Estimated by a model fitted to DFT

[ML-predicted hybrid DFT (HSE06)] monoclinic ZrO2, Cu-Cu pair (Cu_i–Cu_Zr): complex binding energy ((Cu_Zr–Cu_i)^2+ formed from Cu_Zr^0 + Cu_i^2+, energy cost of separating the pair) = 1.17 eV